# Learned estimates of DFT results for materials that may not exist (not simulated directly)

Li2AlF5 [#63] was studied in ML-DFT (r2SCAN), where its mean electron mass equals 0.67 m_e.
Within ML-DFT (r2SCAN), the (20-1) face of Ca2PdSi2 [#12] is found to have a work function of 2.51 eV.
The (111) surface of Ba3IrO5 [P4bm] was studied in ML-DFT (r2SCAN), where its surface energy equals 0.73 J/m2.
Cmcm Y3Ge4(001) on Pa-3 MgTe2(100) was studied in ML-r2SCAN+rVV10 (remark: this method failed a lab check), where its work of separation equals 1.39 J/m².
Within ML-r2SCAN with HSE06's shift, a-Ta2O5–Bi2O3 (54 mol% Ta2O5, 46 mol% Bi2O3) (remark: a learned potential made the glass; this method failed a lab check) is found to have an estimated Tauc gap of 4.02 eV.
The (11-20) face of Hg3Te3SO12 [#160] was studied in ML-DFT (r2SCAN), where its ionization energy equals 6.85 eV.
a-Ge52Te40Se8 (at.%) was studied in ML-r2SCAN+rVV10 (remark: a learned potential made the glass), where its Young's modulus equals 31.3 GPa.
MnS2 [#162] was studied in ML-DFT (r2SCAN), where its estimated band gap equals 0.37 eV.
Ta4AlGe [#20] was studied in ML-DFT (r2SCAN), where its plasma frequency equals 2.85 eV.
Within ML-r2SCAN with HSE06 band edges, Nb on W's site in Sr3WN4 [Pmn21] (in the growth that favours it most) (remark: further charges may be stable) is found to have a formation energy with Fermi level in mid gap of 0.92 eV.
Y12Hf10S6N11 [#8] was studied in ML-DFT (r2SCAN), where its shear modulus equals 98 GPa.
Within ML-DFT (r2SCAN), the (101) face of MnO [#15] is found to have a surface energy of 0.84 J/m2.
Within ML-DFT (r2SCAN), Ba2InRuO6 [#225] is found to have an energy of formation of -2.21 eV/atom.
Within ML-r2SCAN+rVV10 with HSE06 band edges, the graphite–phosphorene monolayer interface (remark: this method failed a lab check) is found to have an electron barrier of 0.74 eV.
Within ML-DFT (r2SCAN), Hf5Mg6Si3Sb3 [#187] (remark: without LO-TO splitting) is found to have a top optical phonon of 367 cm-1.
Within ML-r2SCAN with hybrid band edges, a-TiZrO4 deposited on WSe2 monolayer (remark: a learned potential made the glass; this method failed a lab check) is found to have an electron barrier of 0.20 eV.